Machine-learning estimates, not calculations

BN [F-43m], C on B's site next to Si on B's site by ML-estimated HSE → binding energy (positive if they attract) (C_B(-1) + Si_B(-1) → C_B–Si_B(-2)) 1.31 eV
HZO (HfZrO₄) [Pc, #7], complex of substitutional zinc on the hafnium site and substitutional lanthanum on the hafnium site (ZnHf–LaHf), alloy in an ordered configuration by ML-HSE → binding energy (positive if they attract) (La_Hf(0) + Zn_Hf(0) → La_Hf–Zn_Hf(0)) 1.17 eV
cubic gallium(III) phosphide, complex of substitutional indium on the gallium site and substitutional indium on the gallium site (InGa–InGa) by surrogate HSE → binding energy (positive if they attract) (between neutral defects) 0 eV
zinc-blende GaAs [F-43m], As on Ga's site next to W on Ga's site by ML-HSE → binding energy (positive if they attract) (As_Ga(+1) + W_Ga(+1) → As_Ga–W_Ga(+2)) 0.03 eV
monoclinic gallia, complex of an interstitial manganese atom and an interstitial carbon atom (Mnᵢ–Cᵢ) by ML-predicted HSE → binding energy (positive if they attract) (C_i(+1) + Mn_i(+1) → C_i–Mn_i(+2)) 0.21 eV
sapphire (aluminium oxide), complex of substitutional tungsten on the aluminum site and substitutional gallium on the aluminum site (WAl–GaAl) by surrogate HSE → binding energy (positive if they attract) (Ga_Al(0) + W_Al(+2) → Ga_Al–W_Al(+2)) -0.03 eV
baddeleyite-type hafnium dioxide, complex of an interstitial nitrogen atom and substitutional silicon on the oxygen site (Nᵢ–Si_O) by ML-HSE → binding energy (positive if they attract) (between neutral defects) 3.45 eV
cubic Y2O3 [Ia-3], Ge on Y's site next to Ta on Y's site by ML-estimated HSE → binding energy (positive if they attract) (Ge_Y(-2) + Ta_Y(0) → Ge_Y–Ta_Y(-2)) 1.06 eV